Surrogate-model predictions:

Sc4Ti2ZnRh3 (P-3m1) by ML-r2SCAN -> states at Fermi level with spin-orbit coupling 0.77 per eV per atom
Ru2Pd9Ag (P4/mmm) by ML-r2SCAN -> states at Fermi level with spin-orbit coupling 0.99 per eV per atom
Ca2BaSn8 (P4/mmm) by ML-r2SCAN -> states at Fermi level with spin-orbit coupling 0.387 per eV per atom
SrInIrZn (P3m1) by ML-r2SCAN -> states at Fermi level with spin-orbit coupling 0.533 per eV per atom